Predictions of a model fitted to DFT for known or invented materials.

When amorphous W78La22 oxide is calculated with ML-r2SCAN+rVV10 (remark: a learned potential made the glass), the Young's modulus is 38.7 GPa.
We ran ML-r2SCAN+rVV10 with HSE06 band edges on the niobium nitride (100)–ML tungsten diselenide interface (remark: this method failed a lab check) and found that its n-type Schottky barrier is 0.32 eV.
When a N dopant on an O site (N_{O}) in Ba2CaSi2O7 [C2/c] is calculated with ML-DD-RSH-CAM (remark: further charges may be stable), the ε(0/1−) − Ev is 3.91 eV.
When the (010) surface of TiAlSi [Fdd2] is calculated with an ML model of the study of adsorption in HSE06+D4 (starting from r2SCAN's structures), the energy of adsorption of nitrogen from D4-corrected HSE06 is -1.80 eV.
When amorphous Ti23.1Hf7Sr3.1Ba1.7O65 is calculated with ML-r2SCAN+rVV10 (remark: a learned potential made the glass), the mass density (ρ) is 5.22 g cm⁻³.
When amorphous Ge38Ag8Si25Te29 is calculated with ML-r2SCAN+rVV10 (remark: a learned potential made the glass), the formation energy relative to the pure elements is 0.15 eV/atom.
We ran ML-r²SCAN on Ge3MoN3 [P63/mmc] and found that its ΔHf is -0.01 eV/atom.
We ran ML-r²SCAN on a film of NbAu2 on cadmium telluride (001) and found that its interface energy per unit area is 1.01 J/m².
We ran ML-HSE on a Zr dopant on a La site (Zr_{La}) in La2O3 [P-3m1] (remark: further charges may be stable) and found that its ε(1+/0) − Ev is 4.77 eV.
We ran ML-r²SCAN on TiCoNiZn [F-43m] and found that its shear modulus μ is 84 GPa.
When the junction between gallium antimonide and In0.75Al0.25As, strained to InAs (110) is calculated with ML-HSE06+SOC (remark: this method failed a lab check), the valence band offset (GaSb relative to In0.75Al0.25As) is 0.72 eV.
When R-3c alumina(01-12) grown on Pnnm iron diarsenide (010) is calculated with ML-r2SCAN+rVV10 with HSE06 band edges, the valence band offset (Al2O3 relative to FeAs2) is -2.89 eV.
We ran ML-r²SCAN on Mg3O2S [C2/m] and found that its electron effective mass is 0.39 mₑ.
When amorphous germanium-silicon-arsenic-tellurium (31 at.% Ge, 14 at.% Si, 12 at.% As and 43 at.% Te) is calculated with an ML model of a learned potential, the mass density (ρ) is 4.88 g cm⁻³.
We ran ML-r2SCAN and r2SCAN+rVV10 on Cd2Ga6S11 [C2] and found that its electronic dielectric constant is 5.43.
We ran ML-r²SCAN on the Cd_Th + Th_Cd antisite pair in Th6Cd7 [Pbam] (charge: 0) and found that its swap energy ΔE_swap for two nearby atoms is 0.84 eV.
We ran ML-r2SCAN+rVV10 on In2IrO6(10-10) surface [P321] and found that its ionization energy is 6.41 eV.
We ran ML-r2SCAN+rVV10 on Te4AsP [R3] and found that its ΔHf is 0.09 eV/atom.
When C migration by the interstitial mechanism in Ti3V3C [Fd-3m] (path: the easiest) is calculated with ML-r2SCAN on a learned potential's paths, the migration barrier Em is 1.30 eV.
When a-Ge0.8Sc0.2O1.9 on a germanium substrate is calculated with ML-r2SCAN with hybrid band edges (remark: a learned potential made the glass; this method failed a lab check), the ΔEc (barrier for electrons) is 1.52 eV.
We ran ML-r2SCAN with HSE06 band edges on a film of tin on O-terminated diamond(110) (remark: this method failed a lab check) and found that its n-type Schottky barrier is 3.91 eV.
When P-62m Pd2Si(10-10) on P42/mnm SnO2(110) is calculated with ML-r2SCAN+rVV10 with HSE06 band edges (remark: this method failed a lab check), the n-type Schottky barrier is -0.26 eV.
When Rh2Sb2S3 [P-1] is calculated with ML-r2SCAN+rVV10 (remark: without LO-TO splitting), the highest phonon wavenumber at q = 0 (without LO–TO splitting) is 385 1/cm.
We ran ML-r²SCAN on Ti5MoGa2 [P2/m] and found that its B0 is 134 GPa.